A fitted model's guesses (not calculations)

Ir(001) on TaN-ended Ta2N(11−21) (ε-Fe2N structure) by ML-r2SCAN+rVV10 (remark: this method failed a lab check) -> reversible work per unit area to separate the interface into two free surfaces 5.65 J m-2
HgZnO2 (Pna21), O on Hg's site, in the growth that favours it most by ML-r2SCAN with HSE06 band edges (remark: further charges may be stable) -> formation energy ΔEf with the Fermi level at the center of the bandgap 2.78 eV
orthorhombic FeAl6(001)/tetragonal AlInAs2(100) [zincblende (110)] by ML-r2SCAN+rVV10 (remark: this method failed a lab check) -> work per unit area to separate the interface into two free surfaces 1.36 J m-2
Ag6Mg3Cl14 (P3, no. 143) by ML-HSE06 -> predicted bandgap 0.00 eV
K2MgCrF6 (I4/mmm) by ML-HSE06 -> predicted bandgap 3.89 eV
Ba4Ru3O10 (Cmce), neutral Ba vacancy, Ba-rich by ML-r²SCAN -> formation enthalpy 5.84 eV
BaZnP (10-13) surface (P6_3/mmc, no. 194) by ML-r2SCAN+rVV10 -> work function Φ 2.42 eV
ZnAl2Se2S2 (Pm, no. 6), P replacing Se, optimal growth conditions for forming the defect by ML-r2SCAN+rVV10 with HSE06 band edges (remark: further charges may be stable) -> formation energy ΔEf with the Fermi level at the center of the bandgap 0.65 eV